Rough figures, taken from calculations and perturbed at random

Compound & Symmetry & System & Method & Remark & Result \\
\hline
bulk 2H-WSe2 & - & V_W defect in the first coordination shell of substitutional Ta on the W site & approximate HSE06 & - & binding energy (positive if they attract) (between neutral defects) 0.56 eV \\
theta-Al2O3 & - & Hf substituting for Al & approximate HSE06 & - & location of ε(+1/0) above the valence band edge 5.42 eV \\
polar orthorhombic HfO2 & Pca21 & Zr substituting for Hf paired with C substituting for O at nearest-neighbour distance & approximate HSE06 & - & charge transition level (+1/-2) below the conduction band minimum 2.3 eV \\
wurtzite AlN & P63mc & beryllium replacing an aluminum atom next to scandium in place of one aluminum atom & approximate HSE06 & - & binding energy of the -1 complex 0.03 eV \\
β-Ga2O3 & - & Mg substituting for Ga next to the Ga interstitial & approximate HSE06 & - & energy released by the reaction Mg_Ga(-1) + Ga_i(+1) → Mg_Ga–Ga_i(0) 0.98 eV \\
4H-SiC & - & Ti-on-Si substitution as a nearest neighbour of F at a site normally held by C & approximate HSE06 & - & transition level above valence band (+1/0) 1.73 eV \\
bulk 2H-WS2 & - & Re atom occupying a W site & approximate HSE06 & the donor level of Re_W is probably too deep & ε(+1/0) − E_V 1.38 eV \\
monoclinic ZrO2 & - & N on O's site next to Nb on Zr's site & approximate HSE06 & N_O–Nb_Zr(+5) may not be converged & +5/+3 thermodynamic level (from VBM) 1.15 eV \\